Learned estimates of DFT results for possibly hypothetical materials

We ran ML-r2SCAN shifted to the HSE06 gap on CsNa8Ga3ReP10 (space group Pnma) and found that its direct absorption onset at α = 10 μm⁻¹ is 1.95 eV.
When Si3Os3Se2S (space group P1) is calculated with ML-r2SCAN shifted to the HSE06 gap, the direct absorption onset at α = 10 μm⁻¹ is 2.15 eV.
We ran ML-r2SCAN shifted to the HSE06 gap on potassium barium beryllium fluoride (K2BaBe2F8) (space group R-3m) and found that its direct absorption onset at α = 10 μm⁻¹ is 10.38 eV.
When Cs3Al3Te3ClF5 (space group Pm) is calculated with ML-r2SCAN+rVV10 shifted to the HSE06 gap, the direct absorption onset at α = 10 μm⁻¹ is 4.40 eV.
When TaXeBr4Cl2 (space group P2_1) is calculated with ML-r2SCAN+rVV10 shifted to the HSE06 gap, the direct absorption onset at α = 10 μm⁻¹ is 2.71 eV.
We ran ML-r2SCAN+U shifted to the HSE06 gap on rubidium chromium fluoride (RbCrF6) (space group Immm) and found that its direct absorption onset at α = 10 μm⁻¹ is 4.51 eV.
When CrB11S12O54 (space group P1) is calculated with ML-r2SCAN+rVV10 shifted to the HSE06 gap, the direct absorption onset at α = 10 μm⁻¹ is 7.27 eV.
When Sr2Ca3V4F30 (space group R-3m) is calculated with ML-r2SCAN+U+rVV10 shifted to the HSE06 gap, the direct absorption onset at α = 10 μm⁻¹ is 5.01 eV.
We ran ML-r2SCAN+rVV10 shifted to the HSE06 gap on Ge4H6CdClN2O4P (space group P-1) and found that its direct absorption onset at α = 10 μm⁻¹ is 4.44 eV.
When Rb2ZnGeTe2Se2 (space group C2) is calculated with ML-r2SCAN+rVV10 shifted to the HSE06 gap, the direct absorption onset at α = 10 μm⁻¹ is 2.74 eV.
We ran ML-r2SCAN+U+rVV10 shifted to the HSE06 gap on KHgMnI4 (space group I-4) and found that its direct absorption onset at α = 10 μm⁻¹ is 3.23 eV.
We ran ML-r2SCAN+U+rVV10 shifted to the HSE06 gap on CsTeO2F (space group Cm) and found that its direct absorption onset at α = 10 μm⁻¹ is 5.30 eV.
We ran ML-r2SCAN+rVV10 shifted to the HSE06 gap on rubidium lanthanum yttrium selenide (Rb2LaYSe4) (space group P-3m1) and found that its direct absorption onset at α = 10 μm⁻¹ is 3.53 eV.
We ran ML-r2SCAN shifted to the HSE06 gap on silver zinc gallium sulfide (AgZn2GaS4) (space group I-42m) and found that its direct absorption onset at α = 10 μm⁻¹ is 3.87 eV.
When NiInGaTe3Se (space group P1) is calculated with ML-r2SCAN+rVV10 shifted to the HSE06 gap, the direct absorption onset at α = 10 μm⁻¹ is 1.87 eV.
We ran ML-r2SCAN shifted to the HSE06 gap + spin-orbit coupling on cesium rubidium chloride (Cs4RbCl5) (space group I4) and found that its direct absorption onset at α = 10 μm⁻¹ is 6.75 eV.
When Ca6Al2InAs3O18 (space group R3) is calculated with ML-r2SCAN+U shifted to the HSE06 gap, the direct absorption onset at α = 10 μm⁻¹ is 6.01 eV.
When cesium scandium oxide (CsScO2) (space group Fd-3m) is calculated with ML-r2SCAN shifted to the HSE06 gap, the direct absorption onset at α = 10 μm⁻¹ is 6.03 eV.
We ran ML-r2SCAN+rVV10 shifted to the HSE06 gap on Cs2CdBr2H2 (space group P-1) and found that its direct absorption onset at α = 10 μm⁻¹ is 5.15 eV.
When NaCoRhF6 (space group P312) is calculated with ML-r2SCAN+U shifted to the HSE06 gap, the direct absorption onset at α = 10 μm⁻¹ is 5.33 eV.
We ran ML-r2SCAN+U shifted to the HSE06 gap on MgV6GeO14 (space group P1) and found that its direct absorption onset at α = 10 μm⁻¹ is 1.94 eV.
We ran ML-r2SCAN shifted to the HSE06 gap on Ra2MgPoC6 (space group Fm-3m) and found that its direct absorption onset at α = 10 μm⁻¹ is 3.10 eV.
When MnAuBr4 (space group P-1) is calculated with ML-r2SCAN+U+rVV10 shifted to the HSE06 gap, the direct absorption onset at α = 10 μm⁻¹ is 1.26 eV.
When C22H16CuN10O6 (space group P-1) is calculated with ML-r2SCAN+rVV10 shifted to the HSE06 gap, the direct absorption onset at α = 10 μm⁻¹ is 4.77 eV.